Estimated by a model fitted to DFT

formula & functional & remark & result \\
\hline
D019 Ti$_{3}$Al(10$\bar{1}$0)/monoclinic MoO$_{2}$(010) & estimated r2SCAN+rVV10 & - & interface separation energy 4.5 J/m2 \\
MgCu2-type ScNi$_{2}$(110)/cubic GaAs(110) & estimated r2SCAN+rVV10 & this method failed a lab check: work of separation & interface separation energy 2.6 J/m2 \\
rhombohedral Ni$_{3}$Se$_{2}$(10$\bar{1}$1)/cubic YIr$_{2}$(100) & estimated r2SCAN+rVV10 & - & interface separation energy 2.3 J/m2 \\
cubic YH$_{2}$(111)/cubic LaTe(100) & estimated r2SCAN+rVV10 & - & interface separation energy 0.9 J/m2 \\
Sb(0001) on MoB(112) (α-MoB structure) & estimated r2SCAN+rVV10 & this method has passed no lab check, and failed one on pairs that react & work of interfacial separation per unit area 1.2 J/m2 \\
inverse perovskite Ti$_{3}$InN(100)/hexagonal AuSn(10$\bar{1}$0) & estimated r2SCAN+rVV10 & - & interface separation energy 2.4 J/m2 \\
hexagonal MgB$_{2}$(10$\bar{1}$0)/tetragonal MgF$_{2}$(110) & estimated r2SCAN+rVV10 & this method failed a lab check: work of separation & interface separation energy 0.9 J/m2 \\
Cmcm YGe(010) on Cmcm NbB(001) & estimated r2SCAN+rVV10 & - & interface separation energy 3.2 J/m2 \\